Machine-learning estimates, not calculations

Compound  Method  Remark  Work of separation (WoS) [J m⁻²]
monoclinic HfS3(001) on tetragonal WO3(001)  ML-r2SCAN+rVV10  -  0.2
hexagonal VP(10-10) on CsCl-type NdCd(100)  ML-r2SCAN+rVV10  -  2.54
Fm-3m PbSe(111) on P63mc CdSe(0001)A  ML-r2SCAN+rVV10  -  0.58
P6/mmm ThNi2(10-11) on P3121 GeO2(10-11)  ML-r2SCAN+rVV10  this method failed a lab check: work of separation  2.87